Within ML-r²SCAN+rVV10, Mn6ScAs4 in No. 187 is found to have an E_coh per atom of 3.92 eV per atom. Ba6MgCd2Mo3O18 in P4/nmm was studied in ML-r²SCAN+rVV10, where its E_coh per atom equals 5.58 eV per atom. Within ML-r²SCAN, Cd2Mg13CaSb11 in No. 4 is found to have an E_coh per atom of 2.54 eV per atom. Within ML-r²SCAN, Pt5Ni8Fe3Nb2 in No. 69 is found to have an E_coh per atom of 5.46 eV per atom.